glassy Ta0.94Ti0.06O2.47
functional: ML-r2SCAN+rVV10
remark: a learned potential made the glass
E_form: -3.04 eV per atom